Surrogate-model predictions

According to estimated r²SCAN+rVV10, a film of cubic TiRu(110) on rhombohedral nickel carbide (01-12) has a work of separation W_sep of 4.6 J/m^2.
According to estimated r²SCAN+rVV10, P63/mmc Co(10-11) on Fddd Ag2SO4(001) (remark: this method failed a lab check: work of separation) has a work of separation W_sep of 1.4 J/m^2.
According to estimated r²SCAN+rVV10, rutile-type magnesium fluoride (100) with a bismuth(0001) overlayer (remark: this method failed a lab check: a work of adhesion's change between two substrates) has a work of separation W_sep of 0.2 J/m^2.
At the estimated r²SCAN+rVV10 level, a film of orthorhombic scandium aluminate (100) on monoclinic LiTa3O8(110) shows a work of separation W_sep of 1.7 J/m^2.
At the estimated r²SCAN+rVV10 level, a film of rhombohedral trinickel diselenide (10-11) on hexagonal MgMoN2(10-12) (remark: this method failed a lab check: work of separation) shows a work of separation W_sep of 1.1 J/m^2.
At the estimated r²SCAN+rVV10 level, a film of cubic iridium(110) on monoclinic Nb6C5(110) shows a work of separation W_sep of 5 J/m^2.
According to estimated r²SCAN+rVV10, P4/mmm FePd(001) on Fm-3m CdF2(111) (remark: this method failed a lab check: work of separation) has a work of separation W_sep of 1.8 J/m^2.
According to estimated r²SCAN+rVV10, a film of cubic Co2FeGa(100) on tetragonal NbPd3(001) has a work of separation W_sep of 5.3 J/m^2.
At the estimated r²SCAN+rVV10 level, a film of cubic trivanadium silicide (100) on monoclinic bismuth vanadate (110) (remark: this method failed a lab check: work of separation) shows a work of separation W_sep of 2.7 J/m^2.
At the estimated r²SCAN+rVV10 level, a film of rhombohedral SmSI(0001) on hexagonal yttrium fluorosulfide (0001) shows a work of separation W_sep of 0.3 J/m^2.
According to estimated r²SCAN+rVV10, a film of hexagonal scandium diboride (11-20) on orthorhombic nickel monoboride (010) has a work of separation W_sep of 3.8 J/m^2.
According to estimated r²SCAN+rVV10, a film of cubic gold(110) on tetragonal yttrium tetraboride (110) has a work of separation W_sep of 3.4 J/m^2.
According to estimated r²SCAN+rVV10, a film of hexagonal neodymium(0001) on cubic aluminum phosphide (111)A (remark: this method failed a lab check: work of separation) has a work of separation W_sep of 2.4 J/m^2.
At the estimated r²SCAN+rVV10 level, a film of tetragonal tin dioxide (100) on cubic lithium iodide (100) shows a work of separation W_sep of 0.4 J/m^2.
At the estimated r²SCAN+rVV10 level, Pm-3m YbPd(111) on R-3 ZnSnF6(01-12) (remark: this method failed a lab check: work of separation) shows a work of separation W_sep of 3.3 J/m^2.
According to estimated r²SCAN+rVV10, indium oxide (110) (bixbyite type) with a CuZn(110) overlayer (remark: this method failed a lab check: a work of adhesion's change between two substrates) has a work of separation W_sep of 1.6 J/m^2.